- Cs4SnS [R-3m], (0001) surface: an ML model of the study of adsorption in HSE06 (starting from r²SCAN+rVV10's structures) adsorption energy of CO by HSE06 -0.18 eV
- Ir3RuS8(0001) [No. 164]: ML-RPBE adsorption energy of H2O by RPBE -0.24 eV
- non-crystalline Ge25Sb8Te67 (at.%): an ML model of a learned potential density 5.52 g/cm³
- Tc2Rb10TeO11(1 0 1) [No. 12]: ML-DFT-r2SCAN adsorption energy of OOH by r2SCAN 2.70 eV
- CuSrBaTeO6(1 0 -2) [No. 2], from the bulk band edges: ML-DFT-HSE06 ionization potential 5.59 eV
- amorphous Zn61Ni22Hf17 oxide: ML-r²SCAN+rVV10 (remark: a learned potential made the glass) formation energy -2.05 eV/atom
- Mg11Ni24SiO36 [Fmm2], (010) surface: ML-DFT-r2SCAN surface energy 1.29 J/m²
- non-crystalline As22Sb14Se64 (at.%): an ML model of a learned potential density 4.61 g/cm³
- Cu3CoTiTe4 [No. 4]: ML-DFT-r2SCAN shear modulus 23.4 GPa
- W (110)/ZrSiO4 (100): ML-r²SCAN+rVV10 with HSE06 band edges electron barrier 1.95 eV
- CaCuN [P4/mmm], Ca and N on each other's sites, charge: 0: ML-DFT-r2SCAN energy to exchange two nearby atoms 8.06 eV
- non-crystalline Se75Al25: ML-r²SCAN with HSE06's shift (remark: a learned potential made the glass; this method failed a lab check) estimated Tauc gap 1.67 eV
- Sn2Sc2O7(4 0 -1) [No. 12], from the bulk band edges: ML-DFT-HSE06 ionization potential 8.29 eV
- AgRb2As [No. 63]: ML-DFT-r2SCAN shear modulus 9.2 GPa
- Rh3Ca [No. 139]: ML-DFT-r2SCAN formation energy -0.15 eV per atom
- LaRu2–In2AsP (001) interface: ML-r²SCAN with HSE06 band edges (remark: this method failed a lab check) electron barrier -0.34 eV
- Pb2Al4Mg2BaO10 [No. 148]: ML-DFT-r2SCAN mean lattice thermal conductivity with one isotope of each element at 300 K by the Boltzmann equation in r2SCAN 3.5 W/(m K)
- ScCuSrSe2S [No. 1]: ML-DFT-r2SCAN mean lattice thermal conductivity with one isotope of each element at 300 K by the Boltzmann equation in r2SCAN 1.95 W/(m K)
- P63/mcm Ti5Si3(10-10) on Fm-3m NdN(100): ML-r²SCAN+rVV10 with HSE06 band edges (remark: this method failed a lab check; 4f levels left out) electron barrier -0.51 eV
- Cs2EuTcMoO7F4 [C2/c]: ML-DFT-r2SCAN bulk modulus 30.4 GPa
- CaMg2As2 (0001)/Sb2Se3 (101) heterojunction: ML-r²SCAN+rVV10 with HSE06 band edges valence offset (film less substrate) 1.06 eV
- Mg2RaSb2(01-11) [No. 164]: ML-DFT-r2SCAN ionization potential 3.84 eV
- ML BiOBr supported on Pb (111): ML-r²SCAN+rVV10 unrelaxed work of separation 0.31 J/m²
- Ba (110)/B2O3 (01−11): ML-r²SCAN+rVV10 (remark: this method failed a lab check) work of separation 0.75 J/m²
- SrMg (110) contact on Pr2O2Te (103): ML-r²SCAN+rVV10 with HSE06 band edges (remark: this method failed a lab check; 4f levels left out) electron barrier 0.45 eV
- CdAg2SeBr2 [No. 225]: ML-r²SCAN+rVV10 mean electron effective mass 0.179 electron masses
- Na2CdMo2O8·2H2O(1 1 0) [No. 2], from the bulk band edges: ML-DFT-HSE06 ionization potential 8.13 eV
- MoTiNiO6 [No. 60], Ni_Mo–Mo_Ni double antisite, charge: 0: ML-DFT-r2SCAN energy to exchange two nearby atoms 2.63 eV
- Cmcm ZrSi2(021) on P-3m1 La2O3(01-11), fit 4: ML-r²SCAN+rVV10 with HSE06 band edges (remark: this method failed a lab check) electron barrier 1.93 eV
- Cr3Ga/Al2O3 interface: ML-DFT-r2SCAN (remark: a learned potential made the glass) unrelaxed work of separation 1.10 J/m²
- FrYTe2 [R-3m]: ML-r²SCAN+rVV10 estimated band gap 1.54 eV
- MgNi4B [P6/mmm]: ML-DFT-r2SCAN estimated band gap 0.00 eV